formula, functional, remark, interfacial work of separation [J m-2]
rutile-structured MgF₂ (100) covered by Rh (111), ML-r²SCAN+rVV10, this method failed a lab check, 0.4